Estimates from a network trained on simulations (not first-principles results).

Task: estimate the ML-HSE06 result for the (10-11) surface of Ga2Sc4O9 in P-3c1 (from the bulk band edges).
Answer: ionization energy 7.70 eV

Q: What does ML-r2SCAN+rVV10 give for the (010) face of Zn₂Cd₅InAgTe₉ in #8 (from the bulk band edges)?
A: The ionization energy is 5.20 eV.